Estimates from a network trained on simulations for known or invented materials (not first-principles results):

Crystal & Functional & Remark & Electron barrier [eV] \\
\hline
ZrC(100) contact to monolayer GaSe & ML-r²SCAN+rVV10 with HSE06 band edges & this method failed a lab check & 0.5 \\
monolayer ZrSe2 on Ir(100) & ML-r²SCAN+rVV10 with HSE06 band edges & this method failed a lab check & 0.5 \\
monolayer α-In2Se3 (tetrahedral In down) on NbSe2 & ML-r²SCAN+rVV10 with HSE06 band edges & this method failed a lab check & 1.3 \\
HfSiS contact to monolayer Bi$_{2}$Te$_{3}$ & ML-r²SCAN+rVV10 with HSE06 band edges & this method failed a lab check & -0.3 \\
monolayer antimonene on Ti(0001) & ML-r²SCAN+rVV10 with HSE06 band edges & this method failed a lab check & 0.8 \\
Cd(0001) contact to monolayer Sb$_{2}$Te$_{3}$ & ML-r²SCAN+rVV10 with HSE06 band edges & this method failed a lab check & -0.3 \\
ZrSiTe contact to monolayer TiS$_{3}$ & ML-r²SCAN+rVV10 with HSE06 band edges & this method failed a lab check & 0.4 \\
monolayer α-In2Se3 (tetrahedral In down) on CoSi2(111) & ML-r²SCAN+rVV10 with HSE06 band edges & this method failed a lab check & 0.8 \\